ML-r2SCAN+rVV10 predicts that U(BS₃)₂ [C2/m, No. 12] has a hole eff. mass of 1.83 m_0. ML-r2SCAN+rVV10 predicts that PSeO [C2, No. 5] has a hole eff. mass of 0.83 m_0. ML-r2SCAN+rVV10 gives TaSb3O7 [P-1] a hole eff. mass of 2.35 m_0. ML-r2SCAN+rVV10 predicts that IrOF [R3m, No. 160] has a hole eff. mass of 2.18 m_0. ML-r2SCAN+rVV10 gives Si₃PCl [P1, No. 1] a hole eff. mass of 0.61 m_0. ML-r2SCAN+U predicts that GeVF₄ [C2/c, No. 15] has a hole eff. mass of 18.2 m_0. ML-r2SCAN+rVV10 gives C10H15N3S5 [P21] a hole eff. mass of 8.7 m_0. ML-DFT-r2SCAN gives Ca₂Bi₂O₂Se₃ [C2/m, No. 12] a hole eff. mass of 0.36 m_0. ML-DFT-r2SCAN gives Sr11Ir5RuO23 [P21] a hole eff. mass of 7.1 m_0. ML-r2SCAN+U predicts that K₄Ba₃Ti₂Cu₄O₁₀ [Pnma, No. 62] has a hole eff. mass of 10.4 m_0. ML-r2SCAN+rVV10 gives KPbScCl₆ [P3̄1c, No. 163] a hole eff. mass of 10.2 m_0. ML-DFT-r2SCAN gives CsTiVO5 [C2/c] a hole eff. mass of 3.3 m_0. ML-r2SCAN+rVV10 gives antiperovskite Sr₃GeO [Pnma, No. 62] a hole eff. mass of 0.250 m_0. ML-r2SCAN+rVV10 gives BaCaCdBi₂ [Cmc2₁, No. 36] a hole eff. mass of 0.244 m_0. ML-r2SCAN+U+rVV10 predicts that KTlFe₂Cl₈ [P2₁, No. 4] has a hole eff. mass of 7.9 m_0. ML-DFT-r2SCAN gives AcYV₂O₈ [I4̄, No. 82] a hole eff. mass of 3.5 m_0.